Output of a DFT surrogate for materials that may not exist (not simulated directly).

[an ML model of the study of adsorption in HSE06 (starting from r2SCAN's structures)] AlAg2MgSr (I-4m2, tetragonal), (1110) surface: CH3 adsorption energy (HSE06) = 0.43 eV
[ML-RPBE] Hf6O (P-31m, trigonal), (2-1-11) surface: E_ads(H) from RPBE = -1.07 eV
[ML-RPBE] VCu2Te3 (C2/m, monoclinic), (100) surface: OH adsorption energy (RPBE) = 0.48 eV
[ML-DFT (r2SCAN)] Zr3NiSi3 (C2/m), (10-1) surface: r²SCAN adsorption energy of H = -0.80 eV
[ML-RPBE] Al2Au5Mn (I4/mmm, tetragonal), (100) surface: E_ads(O) from RPBE = -0.28 eV
[ML-DFT (r2SCAN)] InFeCuO4 (P2_1/m, monoclinic), (11-1) surface: r²SCAN adsorption energy of H = -1.33 eV
[ML-DFT (r2SCAN)] IrGdBa8O9 (Imm2, orthorhombic), (312) surface: r²SCAN adsorption energy of F = -2.27 eV
[an ML model of the study of adsorption in HSE06 (starting from r2SCAN's structures)] Ru3Rh5 (Cmmm), (010) surface: ΔE_H* (HSE06) = -0.72 eV
[ML-DFT (r2SCAN)] ScRh3 (Pm-3m), (221) surface: r2SCAN E_ad(CO) = -2.63 eV
[ML-RPBE] Co2MgPr2 (Immm, orthorhombic), (121) surface: E_ads(O) from RPBE = -1.95 eV
[an ML model of the study of adsorption in HSE06 (starting from r2SCAN's structures)] CrNbN2 (R-3m, rhombohedral), (21-31) surface: ΔE_S* (HSE06) = -1.66 eV
[ML-RPBE] AgTa3Si (Pc, monoclinic), (010) surface: OH adsorption energy (RPBE) = -1.60 eV
[ML-BEEF-vdW, on RPBE's structures] CaIn2P2 (I4/mmm), (001) surface: O adsorption energy (BEEF-vdW) = -0.34 eV
[an ML model of the study of adsorption in HSE06+D4 (starting from r2SCAN's structures)] NiPu3Te6 (P2/m), (110) surface: ΔE_H* (HSE06+D4) = -0.29 eV
[ML-RPBE] SnSr2GeSe5 (Cmc2_1, orthorhombic), (110) surface: E_ads(N) from RPBE = 1.59 eV
[an ML model of the study of adsorption in HSE06+D4 (starting from r2SCAN's structures)] Zr4TeAs4Se (R3m), (12-32) surface: ΔE_H* (HSE06+D4) = 0.05 eV